Q: What does ML-r2SCAN+rVV10 with HSE06 band edges give for Ca3WO6(010) contacted by tetragonal YSi2(001) (remark: this method failed a lab check)?
A: The electron barrier is 0.42 eV.